Estimates for ideal, clean interfaces

When hexagonal Er (10-10)/cubic SrHg (100) is calculated with ML-predicted r²SCAN+rVV10, the work of separation is 1.9 J m-2.